Machine-learned estimates follow: all values approximate what the named method would give, and none is a calculation or measurement. Some random noise has been added.

For a pair of adjacent defects in Ge (Fd-3m) comprising a single Pd interstitial and interstitial W, ML-HSE06 gives the pairing energy (isolated neutral defects minus neutral pair, positive if bound) as 1.2 eV.
The neutral-pair binding energy (positive when the pair is more stable than its separate neutral parts) that ML-HSE06 assigns to the Nb-on-Ge substitution adjacent to the C interstitial in germanium is 2.7 eV.
The ML-HSE06 interstitial binding energy (relative to the existing neutral cluster and a distant neutral interstitial, positive if bound) for the Ti interstitial attached to a single Se4V defect in silicon is 0.56 eV.
The ML-HSE06 data give the pair dissociation energy (energy needed to split the neutral pair into isolated neutral defects) for the Fe_Si substitutional defect and Co on the Ge sublattice in adjacent positions in the SiGe, ordered as zinc blende (the real alloy is random) lattice as 0.52 eV.
In the ML-HSE06 description of the defect in Ge (Fd-3m) made by adding the Ti interstitial to a complex of one vacancy and three Mg on adjoining lattice sites, the neutral-interstitial binding energy is 2.52 eV.
Property: binding energy (neutral pair relative to its separate neutral parts, positive if bound); system: a single Sc interstitial and Ga on a host lattice site in adjacent positions in the silicon lattice; ML-HSE06 value: about 1.9 eV.
As for one Li atom in an interstitial position attached to the P3V complex in Ge (remark: all defects neutral), the interstitial trapping energy with ML-HSE06 comes out at 2.6 eV.
This section concerns a defect pair in Ge (Fd-3m) with O on a host lattice site next to one Mo atom in an interstitial position, whose neutral complex binding energy in ML-HSE06 is 2.7 eV.
Note that the ML-HSE06 pair binding energy (neutral charge states, negative if unbound) for germanium containing a single Nb interstitial and a single O interstitial as nearest neighbours is 0.8 eV.
In the ML-HSE06 description of SiGe containing Sr on the Ge sublattice and the F_Ge substitutional defect as nearest neighbours, the neutral-pair binding energy is 2.88 eV.
In the ML-HSE06 description of a cluster of three B substituted next to a vacancy in Ge (Fd-3m) with the Au interstitial attached, the capture energy (drop in energy on adding one neutral interstitial to the neutral cluster) is 5.1 eV.
